A fitted model's guesses for known or invented materials (not calculations)

## LiLaIn3GaO8 (space group P2_1/c)
ML-hybrid DFT (HSE06) results
estimated band gap: 3.6 eV

## zinc beryllium sulfide Zn3BeS4 (space group I-42m)
ML-hybrid DFT (HSE06) results
estimated band gap: 4.0 eV

## SrNiZr6 (space group R-3m)
ML-hybrid DFT (HSE06) results
estimated band gap: 0.0 eV

## terbium lutetium bromide TbLu3Br6 (space group P2/m)
ML-hybrid DFT (HSE06) results
remark: 4f levels left out
estimated band gap: 1.0 eV

## potassium cadmium chloride K4CdCl6 (space group R-3c)
ML-hybrid DFT (HSE06) results
estimated band gap: 5.5 eV

## lanthanum gold niobium oxide La2AuNbO6 (space group P2_1/c)
ML-hybrid DFT (HSE06) results
estimated band gap: 3.0 eV

## cesium silver zirconium telluride Cs2Ag2ZrTe4 (space group C222)
ML-hybrid DFT (HSE06) results
estimated band gap: 2.0 eV

## Zr5Pt2Au3Bi3Sn2 (space group Imm2)
ML-HSEsol results
estimated band gap: 0.8 eV